Machine-learning estimates, not calculations

Crystal	Functional	Remark	Interface separation energy [J/m²]
Pmmn Cu3Al(100) on P42/mnm GeO2(100)	ML-estimated r2SCAN+rVV10	this method failed a lab check: work of separation	1.25
C2/m TaTe2(20-1) on Pm-3m LaCd(111)	ML-estimated r2SCAN+rVV10	-	1.53